Estimates, from a fitted model

ML-estimated energy gap [eV]
Y0.9Gd0.1TaO4 | 5.1
Li2SnWS4 | 1.7
WSe1.5Te0.5 | 1.4
Mg0.8Zn0.2Sc2Se4 | 2.0
Ba4Ta2Fe5PO19 | 2.4
Na2V2CoNiO8 | 1.9
Pb0.97Hg0.03Te | 0.30
MgSiAg2S4 | 3.3
Y5Nb3O15 | 4.1
La2TeCoCl6 | 2.3
Ce2Mo3H2Se2O17 | 2.6
La0.17Y0.83H3 | 2.4
Rb1.7Ag0.3ZnSnSe4 | 1.9
Na1.4K0.6PtI6O18 | 2.5
Cs2Zn3S4 | 4.0
La2Hf2O5S1.92Se0.08 | 3.1
Zn0.62Pd0.001O1.379 | 4.3
Ge0.11Sn0.89O2 | 3.8
Ba4Ru3H14 | 2.3
LaZnAgS3 | 2.5
InP0.96Sb0.04 | 1.3
K2MnH9 | 3.5
C5Cu3Mn4O13S | 3.2
Na2Mn2As4O13 | 3.5